Estimated by a model fitted to DFT

fcc platinum(110)/fcc gold(110) stack | estimated r2SCAN+rVV10 | work of separation W_sep 3.86 J m-2
tetragonal dinickel boride (101)/trigonal CaZn₂As₂(101̄1) stack | estimated r2SCAN+rVV10 (remark: this method failed a lab check: work of separation) | work of separation W_sep 2.11 J m-2
Cmce CoGe2(201) on P63/mmc Mg(0001) | estimated r2SCAN+rVV10 | work of separation W_sep 1.86 J m-2
tetragonal tin(101)/orthorhombic indium vanadate (010) stack | estimated r2SCAN+rVV10 (remark: this method failed a lab check: work of separation) | work of separation W_sep 1.06 J m-2
P4/nmm BaHI(001) on I-42m Cu2ZnGeS4(001) | estimated r2SCAN+rVV10 | work of separation W_sep 0.24 J m-2
fcc cobalt(111)/orthorhombic nickel monosilicide (011) stack | estimated r2SCAN+rVV10 | work of separation W_sep 3.4 J m-2
tetragonal CoGa₃(100)/cubic cadmium sulfide (110) stack | estimated r2SCAN+rVV10 (remark: this method failed a lab check: work of separation) | work of separation W_sep 1.04 J m-2
molybdenum disilicide (110) covered by titanium nitride (001) | estimated r2SCAN+rVV10 (remark: this method has passed no lab check, and failed one on pairs that react) | work of separation W_sep 1.95 J m-2
AlB2-type yttrium disilicide (101̄0)/tetragonal barium tritelluride (001) stack | estimated r2SCAN+rVV10 (remark: this method failed a lab check: work of separation) | work of separation W_sep 0.87 J m-2
CrB-type tantalum monoboride (111)/orthorhombic YGe(111) stack | estimated r2SCAN+rVV10 | work of separation W_sep 3.37 J m-2
orthorhombic molybdenum diphosphide (010)/cubic sodium selenide (111) stack | estimated r2SCAN+rVV10 (remark: this method failed a lab check: work of separation) | work of separation W_sep 0.31 J m-2
fcc aluminum(111)/cubic silicon(111) stack | estimated r2SCAN+rVV10 (remark: this method failed a lab check: work of separation) | work of separation W_sep 2.12 J m-2